According to ML-r2SCAN with HSE06 band edges, a Se-on-S antisite in ordered CdSe₀.₂S₀.₈ (R3m) (at the chemical potential limit most favorable to the defect) (remark: further charges may be stable) has a formation energy with the Fermi level at midgap of -0.04 eV. According to ML-r2SCAN+rVV10 with HSE06 band edges, Br at the Se position in gallium monoselenide (GaSe) (P6₃/mmc) (at the chemical potential limit most favorable to the defect) (remark: further charges may be stable) has a formation energy with the Fermi level at midgap of 1.10 eV. At the ML-r2SCAN+rVV10 with HSE06 band edges level, Se at the S position in diantimony trisulfide (Sb₂S₃) (Pnma) (at the chemical potential limit most favorable to the defect) (remark: further charges may be stable) shows a formation energy with the Fermi level at midgap of 0.01 eV. According to ML-r2SCAN with HSE06 band edges, Se on S's site in In2S3 (I41/amd) (in the growth that favours it most) (remark: further charges may be stable) has a formation energy with the Fermi level at midgap of 0.05 eV. At the ML-r2SCAN with HSE06 band edges level, a B vacancy defect in GeB₇ (P-43m) (at the chemical potential limit most favorable to the defect) (remark: further charges may be stable) shows a formation energy with the Fermi level at midgap of 3.97 eV. According to ML-r2SCAN+rVV10 with HSE06 band edges, a Se vacancy defect in TlAuSe (Cmcm) (at the chemical potential limit most favorable to the defect) (remark: further charges may be stable) has a formation energy with the Fermi level at midgap of 1.29 eV. At the ML model of the study of a defect (r2SCAN, against HSE06's band edges) level, Cr at the Th position in SrThAs₂ (R-3m) (remark: further charges may be stable) shows a ΔHf of the defect at EF = E_VBM + Eg/2 in its most favorable growth limit of 1.77 eV. At the ML model of the study of a defect (r2SCAN+rVV10, against HSE06's band edges) level, Si at the Ga position in Ga₄Sb₂Te₂Se (Cc) (remark: further charges may be stable) shows a ΔHf of the defect at EF = E_VBM + Eg/2 in its most favorable growth limit of 0.94 eV. According to ML-r2SCAN+rVV10 with HSE06 band edges, N on Sn's site in Cu2MgSnTe4 (I-42m) (in the growth that favours it most) (remark: further charges may be stable) has a formation energy with the Fermi level at midgap of 3.41 eV. According to an ML model of the study of a defect (r2SCAN+rVV10, against HSE06's band edges), Li on Cd's site in Cs4MgCd5Te8 (I222) (remark: further charges may be stable) has a ΔHf of the defect at EF = E_VBM + Eg/2 in its most favorable growth limit of -0.08 eV. At the ML-r2SCAN with HSE06 band edges level, N at the S position in ZnSc₂S₄ thiospinel (at the chemical potential limit most favorable to the defect) (remark: further charges may be stable) shows a formation energy with the Fermi level at midgap of 2.15 eV. According to ML-r2SCAN with HSE06 band edges, F at the O position in zircon-type terbium(III) phosphate (at the chemical potential limit most favorable to the defect) (remark: further charges may be stable) has a formation energy with the Fermi level at midgap of 1.47 eV. At the ML-r2SCAN with HSE06 band edges level, a K vacancy defect in K₆MgO₄ (P6₃mc) (at the chemical potential limit most favorable to the defect) (remark: further charges may be stable) shows a formation energy with the Fermi level at midgap of 0.10 eV. At the ML model of the study of a defect (r2SCAN+rVV10, against HSE06's band edges) level, a S vacancy defect in TbAs₃S₆ (P2₁/m) (remark: further charges may be stable) shows a ΔHf of the defect at EF = E_VBM + Eg/2 in its most favorable growth limit of 0.83 eV. According to an ML model of the study of a defect (r2SCAN+rVV10, against HSE06's band edges, with one trapped carrier's self-interaction removed), Sm on In's site in In2Se5 (C2/m) (remark: further charges may be stable) has a ΔHf of the defect at EF = E_VBM + Eg/2 in its most favorable growth limit of 0.94 eV. According to ML-r2SCAN with HSE06 band edges, Si at the P position in ordered Cd₀.₅Zn₀.₅GeP₂ (I-4) (at the chemical potential limit most favorable to the defect) (remark: further charges may be stable) has a formation energy with the Fermi level at midgap of 1.26 eV. According to an ML model of the study of a defect (r2SCAN, against HSE06's band edges, with one trapped carrier's self-interaction removed), Al on Ti's site in Sr3Ti2O7 (I4/mmm) (remark: further charges may be stable) has a ΔHf of the defect at EF = E_VBM + Eg/2 in its most favorable growth limit of -0.16 eV. According to an ML model of the study of a defect (r2SCAN, against HSE06's band edges), Ni at the H position in C₁₂H₈CdN₈ (C2/c) (remark: further charges may be stable) has a ΔHf of the defect at EF = E_VBM + Eg/2 in its most favorable growth limit of 2.40 eV. According to ML-r2SCAN+rVV10 with HSE06 band edges, F on Li's site in Li5YS4 (P2/m) (in the growth that favours it most) (remark: further charges may be stable) has a formation energy with the Fermi level at midgap of 1.18 eV. According to ML-r2SCAN with HSE06 band edges, Li at the Zn position in AgZn₂InS₄ (I-42m) (at the chemical potential limit most favorable to the defect) (remark: further charges may be stable) has a formation energy with the Fermi level at midgap of 0.14 eV. According to an ML model of the study of a defect (r2SCAN, against HSE06's band edges, with one trapped carrier's self-interaction removed), C on N's site in Zn3Ga4Al3Ge3N13 (P63) (remark: further charges may be stable) has a ΔHf of the defect at EF = E_VBM + Eg/2 in its most favorable growth limit of 2.16 eV. According to an ML model of the study of a defect (r2SCAN, against HSE06's band edges), a Na interstitial in zinc orthosilicate (Zn₂SiO₄) (Pbca) (remark: further charges may be stable) has a ΔHf of the defect at EF = E_VBM + Eg/2 in its most favorable growth limit of 0.26 eV. According to an ML model of the study of a defect (r2SCAN+rVV10, against HSE06's band edges), interstitial Co in Tl2GeBr4 (C2/m) (remark: further charges may be stable) has a ΔHf of the defect at EF = E_VBM + Eg/2 in its most favorable growth limit of 1.47 eV. According to ML-r2SCAN with HSE06 band edges, H at the O position in Ba₃Al₄O₉ (P-1) (at the chemical potential limit most favorable to the defect) (remark: further charges may be stable) has a formation energy with the Fermi level at midgap of 0.55 eV. According to ML-r2SCAN with HSE06 band edges, C at the Ag position in Ca₂AgBiS₄ (Fmm2) (at the chemical potential limit most favorable to the defect) (remark: further charges may be stable) has a formation energy with the Fermi level at midgap of 2.84 eV. According to ML-r2SCAN with HSE06 band edges, Cl at the Se position in ordered ZnTe₀.₁₂₅Se₀.₈₇₅ (F-43m) (at the chemical potential limit most favorable to the defect) (remark: further charges may be stable) has a formation energy with the Fermi level at midgap of 0.24 eV. At the ML-r2SCAN with HSE06 band edges level, O at the F position in YAcF₆ (R-3) (at the chemical potential limit most favorable to the defect) (remark: further charges may be stable) shows a formation energy with the Fermi level at midgap of 1.47 eV. At the ML-r2SCAN with HSE06 band edges level, S at the As position in RhSbAs (P2₁/c) (at the chemical potential limit most favorable to the defect) (remark: further charges may be stable) shows a formation energy with the Fermi level at midgap of 0.43 eV. According to ML-r2SCAN with HSE06 band edges, an O vacancy defect in Lu₂MoO₆ (P2₁2₁2₁) (at the chemical potential limit most favorable to the defect) (remark: further charges may be stable) has a formation energy with the Fermi level at midgap of -0.51 eV. At the ML-r2SCAN+rVV10 with HSE06 band edges level, Sc at the Bi position in dibismuth triselenide (Bi₂Se₃) (Pnma) (at the chemical potential limit most favorable to the defect) (remark: further charges may be stable) shows a formation energy with the Fermi level at midgap of 0.46 eV. At the ML-r2SCAN with HSE06 band edges level, Cl at the O position in strontium tellurate (SrTeO₄) (Pbcn) (at the chemical potential limit most favorable to the defect) (remark: further charges may be stable) shows a formation energy with the Fermi level at midgap of 1.21 eV. At the ML model of the study of a defect (r2SCAN, against HSE06's band edges) level, a H interstitial in Al₄GeO₈ (C2/m) (remark: further charges may be stable) shows a ΔHf of the defect at EF = E_VBM + Eg/2 in its most favorable growth limit of 0.84 eV.